formula; symmetry; case; method; remark; result
amorphous Ge0.627C0.084N0.289:H (17 at.% H, ρ = 1.886 g/cm³); -; -; ML-r2SCAN meta-GGA; a learned potential made the glass; static dielectric constant ε0 13.7
monoclinic RbSmPdO3; C2/m; -; ML-HSE06 hybrid DFT; -; optical dielectric constant 4.28
crystalline Ta3HfC4 deposited on amorphous Al2O3, with 2 O/nm² at the interface; -; -; ML-r2SCAN meta-GGA; a learned potential made the glass; ideal work of separation with unrelaxed surfaces 3.17 J/m2
monoclinic ordered Cd0.5Zn0.5Te0.25Se0.75; C2; point defect Li_Zn; an ML model of the study of a defect (r²SCAN+rVV10, against HSE06's band edges, with one trapped carrier's self-interaction removed); further charges may be stable; defect formation energy for a midgap Fermi level, minimized over the allowed atomic chemical potentials 0.25 eV
BaAu2Se2; I41/amd; (101) surface, from the bulk band edges; ML-r²SCAN+rVV10; -; IP 4.60 eV
rhombohedral HfTaAl2ZnPt4; R-3m; -; ML-r2SCAN meta-GGA; -; plasma energy 3.88 eV
cubic CaPdAu4; F-43m; -; ML-r2SCAN meta-GGA; -; heat of formation -0.43 eV per atom
cubic Lu2Hf2O7 (lutetium hafnate); Fd-3m; (110) surface plane; ML-r2SCAN meta-GGA; -; ΔE_H* (r2SCAN) -0.79 eV
Ga5As3Te3; Pmm2; As on Te's site; ML-DD-RSH-CAM; further charges may be stable; charge-state transition level (0/−) referenced to the VBM 0.10 eV
amorphous yttrium-indium-bismuth-selenium (35 at.% Y, 18 at.% In, 12 at.% Bi and 35 at.% Se); -; -; ML-r²SCAN with HSE06's shift; "a learned potential made the glass; this method failed a lab check"; estimated Tauc optical gap 1.54 eV
orthorhombic SrLa2TiN4; Cmcm; -; ML-r2SCAN meta-GGA; -; optical dielectric constant 6.97
Mg(0001)–thortveitite-structured Sc2Si2O7(110) interface; -; -; ML-r²SCAN+rVV10 with HSE06 band edges; -; Ec − EF at the interface 1.16 eV